Properties predicted by machine learning for materials that may not exist:

Crystal; Symmetry; Method; Plasma frequency [eV]
monoclinic Co2Ni8Ge; C2/m, monoclinic; ML-DFT (r2SCAN); 4.56
monoclinic Co2Au6Bi; C2/m, monoclinic; ML-DFT (r2SCAN); 3.92